amorphous SiO$_{2}$/HfO$_{2}$ with a mixed-oxide dipole layer (50% Ba, 50% Nd) by ML-r²SCAN (remark: a learned potential made the glass; this method failed a lab check; the HfO2 is largely crystalline) => V$_{t}$ shift -1.039 V
Na$_{3}$MnRh$_{3}$S$_{8}$ in R$\bar{3}$m by ML-HSE06 => predicted bandgap energy 1.41 eV
BaMg$_{9}$In$_{2}$(001) surface in I4$_{1}$/amd by ML-r²SCAN => WF 3.36 eV
Cu$_{2}$CdSnSe$_{3}$S in Cm, antimony at the tin position, in the growth that favours it most by ML-r2SCAN with HSE06 band edges (remark: further charges may be stable) => formation energy for E$_{F}$ in the middle of the band gap 0.65 eV
aluminum containing dissolved arsenic at 450 kelvin by ML-r²SCAN => GB segregation free energy -0.50 eV
Sr$_{2}$CeO$_{4}$ in Pbam by ML-r²SCAN => rigidity modulus 49.0 GPa
Na$_{4}$Np$_{2}$Cu$_{4}$GeSe$_{9}$ in C2/m by ML-r²SCAN => conduction-band effective mass 3.7 m_e
interface between Fe and amorphous ZrO$_{2}$, interfacial oxygen 2 nm⁻² by ML-r²SCAN (remark: a learned potential made the glass) => work of adhesion W$_{ad}$ for rigid separation 2.66 J/m^2
Ho$_{2}$W$_{4}$O$_{11}$ in C2/c by ML-r²SCAN (remark: without LO-TO splitting) => maximum zone-center phonon frequency (no LO-TO splitting) 802 1/cm
GaAs$_{1-x}$P$_{x}$ (x = 0.5625)/In$_{x}$Ga$_{1-x}$P (x = 0.375) heterostructure, coherently strained to (110)-oriented GaP by ML-HSE06+SOC (remark: this method failed a lab check) => valence band discontinuity ΔE$_{v}$ (positive if higher in GaAs$_{0.4375}$P$_{0.5625}$) 0.11 eV
Cd on InP(110) by ML-r²SCAN => interface energy 0.52 J/m^2
Si$_{1-x}$Ge$_{x}$ (x = 0.90625)/Si$_{1-x}$Ge$_{x}$ (x = 0.78125) heterostructure, coherently strained to (001)-oriented Si by ML-HSE06+SOC (remark: this method failed a lab check) => valence band discontinuity ΔE$_{v}$ (positive if higher in Si$_{0.09375}$Ge$_{0.90625}$) 0.14 eV